# Machine-learning estimates for possibly hypothetical materials (not calculations)

When a stack with a mixed oxide of tin (75%) and zirconium (25%) between amorphous SiO2 and amorphous HfO2 is calculated with ML-r2SCAN (remark: a learned potential made the glass; this method failed a lab check; the HfO2 is largely crystalline), the threshold shift is -0.057 V.
When amorphous Hf91Si6Al3 oxide is calculated with ML-r2SCAN with HSE06's shift (remark: a learned potential made the glass; this method failed a lab check), the predicted Tauc gap is 5.54 eV.
When H4Na2Pt in P4_2/mnm is calculated with ML-r2SCAN+rVV10, the mean electron mass is 0.65 m_e.
When ordered Mg0.5Zn0.5Cu2In in P4/mmm is calculated with ML-r2SCAN, the predicted band gap is 0.00 eV.
We ran ML-r2SCAN+rVV10 on the (11-20) face of Li3Lu3Te14Y4 in P3m1 and found that its surface energy is 0.58 J/m2.
We ran ML-r2SCAN+rVV10 on Sc2Ti2Nb2Mo3WO24 in P21/c and found that its shear modulus is 40.8 GPa.
When K3La2O12V3 in P2_1 is calculated with ML-r2SCAN+U+rVV10, the shear modulus is 26.4 GPa.
We ran ML-r2SCAN on amorphous Nb39Hf37Zr24 oxynitride with 40% N (remark: a learned potential made the glass) and found that its static dielectric constant is 27.5.
We ran an ML model of a dielectric-dependent hybrid with spin–orbit coupling on the YScO3/BaHf0.25Zr0.75O3 heterojunction, strained to NdScO3 (001) (remark: this method failed a lab check) and found that its hole barrier from the first layer into the second is 0.47 eV.
When CuNi5Pd2 in P4/mmm is calculated with ML-r2SCAN, the plasma frequency is 5.89 eV.
When CoNb2O8Ti in P1 is calculated with ML-r2SCAN+U, the bulk modulus is 178 GPa.
When AgBaFTe in R-3m is calculated with ML-r2SCAN+rVV10, the hole mass is 0.99 m_e.